Estimates from a network trained on simulations for known or invented materials:

ML-r2SCAN meta-GGA run on Bi7MoSi8O28 (#25) finished: E_f = -2.25 eV per atom
ML-r2SCAN meta-GGA run on ordered Sr0.8Ca0.2O (#12) finished: E_f = -3.01 eV per atom
ML-r2SCAN meta-GGA run on Rh5CuZn6 (#71) finished: E_f = -0.41 eV per atom
ML-r2SCAN meta-GGA run on HgCuAl5 (#123) finished: E_f = 0.07 eV per atom
ML-r2SCAN meta-GGA run on Ag3Bi (#194) finished: E_f = 0.10 eV per atom
ML-HSE06 hybrid DFT run on IrTaO3N (#14) finished: E_f = -1.55 eV per atom
ML-r2SCAN meta-GGA run on C8Nb3 (#12) finished: E_f = -0.11 eV per atom
ML-r2SCAN meta-GGA run on La3RuPt3In2 (#189) finished: E_f = -0.91 eV per atom